Estimates for ideal, clean interfaces

Compound  Method  Remark  Ideal work of separation [J m⁻²]
cubic InTe(100)/rhombohedral RbLaS2(10-14)  ML-predicted r²SCAN+rVV10  this method failed a lab check: work of separation  0.64
cubic Nb(100)/cubic Nb3Al2C(100)  ML-predicted r²SCAN+rVV10  -  4.59
hexagonal MnAs(10-11)/cubic TmMg(110)  ML-predicted r²SCAN+rVV10  -  2.55
trigonal Ag2F(10-10)/tetragonal RuO2(100)  ML-predicted r²SCAN+rVV10  -  1.06
hexagonal Ti3Al(0001)/hexagonal BaAgSb(0001)  ML-predicted r²SCAN+rVV10  this method failed a lab check: work of separation  0.83
I-42m Cu2ZnSiTe4(110) on F-43m InAs(110)  ML-predicted r²SCAN+rVV10  -  0.67
Rh(001) on KMgF3(110) (cubic perovskite structure)  ML-predicted r²SCAN+rVV10  this method failed a lab check: a work of adhesion's change between two substrates  0.71
hexagonal NbGe2(0001)/cubic SmRh(111)  ML-predicted r²SCAN+rVV10  -  3.41
cubic Pd13Te3(100)/cubic ZnTe(100)  ML-predicted r²SCAN+rVV10  this method failed a lab check: work of separation  1.57
rhombohedral Sr2NI(10-14)/hexagonal AlN(11-20)  ML-predicted r²SCAN+rVV10  -  1.03
Fm-3m Ac(100) on P63/mmc Ru2B3(10-11)  ML-predicted r²SCAN+rVV10  -  3.08
tetragonal CaWO4(101)/tetragonal AgAlS2(110)  ML-predicted r²SCAN+rVV10  -  0.68
Al3Sc(111) in contact with CoSi(001)  ML-predicted r²SCAN+rVV10  this method has passed no lab check, and failed one on pairs that react  3.01
rhombohedral Mo3Te4(10-11)/cubic TaN(100)  ML-predicted r²SCAN+rVV10  -  1.38
trigonal Mg4Nb2O9(0001)/orthorhombic GdAlO3(110)  ML-predicted r²SCAN+rVV10  -  2.09
tetragonal RuO2(100)/cubic InSb(100)  ML-predicted r²SCAN+rVV10  this method failed a lab check: work of separation  1.31
tetragonal FePd(001)/cubic GeTe(110)  ML-predicted r²SCAN+rVV10  this method failed a lab check: work of separation  1.89
rhombohedral PtCoO2(01-12)/orthorhombic OsP2(101)  ML-predicted r²SCAN+rVV10  this method failed a lab check: work of separation  2.32
tetragonal SnO2(110)/rhombohedral MgCN2(01-12)  ML-predicted r²SCAN+rVV10  -  0.67
hexagonal NbB2(10-11)/TiSi2(001) (Cmcm)  ML-predicted r²SCAN+rVV10  -  2.59
Tl(0001) in contact with Pd2Si(10−11)  ML-predicted r²SCAN+rVV10  this method has passed no lab check, and failed one on pairs that react  1.59
hexagonal PdTe(0001)/cubic GaSb(110)  ML-predicted r²SCAN+rVV10  this method failed a lab check: work of separation  1.21
P-3m1 SiTe2(0001) on C2/m TaAs2(20-1)  ML-predicted r²SCAN+rVV10  -  0.79
orthorhombic Pd7Se4(010)/cubic Cs2ZrCl6(110)  ML-predicted r²SCAN+rVV10  this method failed a lab check: work of separation  0.36
tetragonal W5Si3(110)/orthorhombic CaSO4(001)  ML-predicted r²SCAN+rVV10  this method failed a lab check: work of separation  0.69
orthorhombic Ga(001)/tetragonal CrO2(100)  ML-predicted r²SCAN+rVV10  -  1.35
Ima2 Sr2In2O5(100) on P63/mmc InGaO3(11-20)  ML-predicted r²SCAN+rVV10  -  1.75
Pm-3m FeRh(100) on I-42d MgGeAs2(110)  ML-predicted r²SCAN+rVV10  this method failed a lab check: work of separation  2.48
P4/nmm ZrSiSe(001) on P63/mmc Nb4AlC3(0001)  ML-predicted r²SCAN+rVV10  -  2.11
cubic CoSi2(111)/tetragonal In(110)  ML-predicted r²SCAN+rVV10  -  1.86
Fm-3m TiC(100) on I4/mmm TaNi2(001)  ML-predicted r²SCAN+rVV10  -  4.57
tetragonal W5Si3(100)/hexagonal Tc(10-11)  ML-predicted r²SCAN+rVV10  -  4.34